Approximate values from a learned model for possibly hypothetical materials (not simulated directly):

tetragonal Ba2 Ca6 Hf6 Pd4 Rh1 (P4₂/mmc) by ML-r2SCAN → estimated E_g (with SOC) 0.00 eV